Surrogate-model predictions

Crystal, Theory, Remark, Result
Yb (100) (Fm-3m)/TaTe2 (20-1) (C2/m) interface, ML-r²SCAN+rVV10, -, work per unit area to separate the interface into two free surfaces 1.6 J/m2
MoSi2 (110) (I4/mmm)/Cu2CdSnS4 (001) (I-42m) interface, ML-r²SCAN+rVV10, this method failed a lab check: work of separation, work per unit area to separate the interface into two free surfaces 1.3 J/m2
Pm-3m RuAl(111) on P42/nmc HfO2(101), ML-r²SCAN+rVV10, this method failed a lab check: work of separation, work per unit area to separate the interface into two free surfaces 1.9 J/m2
Ti3AlN (100) (Pm-3m)/InSb (100) (F-43m) interface, ML-r²SCAN+rVV10, this method failed a lab check: work of separation, work per unit area to separate the interface into two free surfaces 1.7 J/m2
Cu (111) bonded to TiC (110), ML-r²SCAN+rVV10, "this method has passed no lab check, and failed one on pairs that react", reversible work per unit area to separate the interface into two free surfaces 3.6 J/m2
Fm-3m SrF2(111) on I222 Ag2BaSnS4(100), ML-r²SCAN+rVV10, -, work per unit area to separate the interface into two free surfaces 0.4 J/m2
TaO2 (110) (P42/mnm)/TaSb2 (20-1) (C2/m) interface, ML-r²SCAN+rVV10, -, work per unit area to separate the interface into two free surfaces 1 J/m2
NiSi (001) (Pnma)/YNbO4 (22-1) (C2/c) interface, ML-r²SCAN+rVV10, this method failed a lab check: work of separation, work per unit area to separate the interface into two free surfaces 1.3 J/m2
Pnma Pt3Ge2(100) on Im-3m Ta(110), ML-r²SCAN+rVV10, -, work per unit area to separate the interface into two free surfaces 4.5 J/m2
Y(0001) on YVO4(100) (zircon structure), ML-r²SCAN+rVV10, this method failed a lab check: a work of adhesion's change between two substrates, reversible work per unit area to separate the interface into two free surfaces 2.3 J/m2
GaF3 (01-12) (R-3c)/ZnV2O6 (001) (C2/m) interface, ML-r²SCAN+rVV10, -, work per unit area to separate the interface into two free surfaces 0.8 J/m2
P21/m ZrTe3(001) on Cmcm Nb2B3(010), ML-r²SCAN+rVV10, -, work per unit area to separate the interface into two free surfaces 2.1 J/m2